A fitted model's guesses for materials that may not exist

ML-HSE06 + spin-orbit coupling run on AlSb0.1875As0.8125/In0.8125Al0.0625Ga0.125As heterojunction grown on InP(001) (remark: this method failed a lab check) finished: electron barrier from AlAs0.8125Sb0.1875 into In0.8125Al0.0625Ga0.125As = -0.73 eV